Q: What does ML-r2SCAN+rVV10 give for a-Zr-La-O-N (cation ratio Zr:La = 79:21, N/(N+O) = 0.2) (remark: a learned potential made the glass)?
A: The Young's modulus E is 125 GPa.

Q: What does ML-r2SCAN+rVV10 give for a-Al-La-O-N (cation ratio Al:La = 73:27, N/(N+O) = 0.5) (remark: a learned potential made the glass)?
A: The Young's modulus E is 134 GPa.

Q: What does ML-r2SCAN give for a-W–Si (34 at.% W and 66 at.% Si) (remark: a learned potential made the glass; the modulus is about 15% above a fully relaxed glass's)?
A: The Young's modulus E is 176 GPa.

Task: estimate the ML-r2SCAN+rVV10 result for amorphous Si68Ta32 at 2.360 g/cm³ (remark: a learned potential made the glass).
Answer: Young's modulus E 158 GPa

Task: estimate the ML-r2SCAN+rVV10 result for amorphous Sn43Ge18S39 (remark: a learned potential made the glass).
Answer: Young's modulus E 37.2 GPa

Q: What does ML-r2SCAN+rVV10 give for a-NbTiBiOx (Nb:Ti:Bi = 52:37:11) (remark: a learned potential made the glass)?
A: The Young's modulus E is 83 GPa.

Task: estimate the ML-r2SCAN+rVV10 result for a-(Zr₀.₈₄Hf₀.₁₆)O₂ (remark: a learned potential made the glass).
Answer: Young's modulus E 142 GPa

Task: estimate the ML-r2SCAN+rVV10 result for a-Ba-Si-B-O-N (cation ratio Ba:Si:B = 37:36:27, N/(N+O) = 0.37) (remark: a learned potential made the glass).
Answer: Young's modulus E 54 GPa